Estimates, from a fitted model

# ML-estimated fundamental band gap [electronvolts]; ML-estimated average volume per atom [Å³ per atom]; ML-estimated Debye temperature [kelvins]; ML-estimated highest optical phonon frequency [cm⁻¹]
tetragonal Ce$_{2}$C$_{2}$O$_{5}$Te$_{2}$ (I4/mmm) | 2.47 19.62 230 1500
Sc$_{2}$HgSe$_{4}$ | 1.01 24.9 197 280
Cs4FeI6 | 2.87 47.5 104 150
Nb$_{2}$Tl$_{4}$O$_{11}$ | 2.45 12.96 311 790
Sm0.25Er0.75Se3Si | 1.74 25.0 213 480
Mg$_{3}$PN | 1.61 14.61 652 540
tetragonal BaSnN$_{2}$ (P4/nmm) | 1.63 17.97 312 690
rhombohedral Rb$_{2}$GeTeO$_{6}$ (R3) | 4.08 15.40 337 790